# Properties predicted by machine learning

Ba<sub>2</sub>PdGa in R3m by ML-r²SCAN => predicted band gap 0.00 eV
Ga<sub>2</sub>Al<sub>4</sub>O<sub>9</sub> in C2/m by ML-r²SCAN => predicted band gap 4.45 eV
Ti<sub>5</sub>Sn<sub>3</sub>/GaAs(001) Schottky contact by ML-r2SCAN with HSE06 band edges (remark: this method failed a lab check) => electron barrier 0.61 eV
Hf2Au on AlGaSb2(110) by ML-r2SCAN with HSE06 band edges (remark: this method failed a lab check) => electron barrier 0.32 eV
cubic YH<sub>2</sub>(110)/chalcopyrite-type CuPN<sub>2</sub>(100) interface by ML-r2SCAN+rVV10 with HSE06 band edges (remark: this method failed a lab check) => electron barrier 2.02 eV
trigonal HfTe<sub>2</sub>(0001)/rhombohedral Ba<sub>3</sub>Nb<sub>2</sub>O<sub>8</sub>(0001) junction by ML-r2SCAN+rVV10 (remark: this method failed a lab check) => work of separation 0.27 J/m²
SrCu<sub>4</sub>Zn<sub>8</sub> in I4/mmm by ML-r²SCAN => formation energy -0.13 eV per atom
interface between a-AlN and Si by ML-r2SCAN with hybrid band edges (remark: a learned potential made the glass; this method failed a lab check) => electron barrier 0.88 eV
Y4CuAg3 in Pmm2 by ML-r²SCAN => predicted band gap 0.00 eV
Ru(10-11)–MoS<sub>2</sub> monolayer interface by ML-r2SCAN+rVV10 => unrelaxed work of separation 1.86 J/m²
Y<sub>2</sub>Ni<sub>2</sub>O (001) in Immm by ML-r²SCAN => adsorption energy of N by r2SCAN -1.04 eV
Ge<sub>3</sub>InAs (001) in P4/nmm by an ML model of the study of adsorption in HSE06 (starting from r2SCAN's structures) => adsorption energy of H by HSE06 0.45 eV